NaNi3B3Pt10 (F222, No. 22) by ML-DFT (PBEsol) -> formation energy from the elements -0.23 eV per atom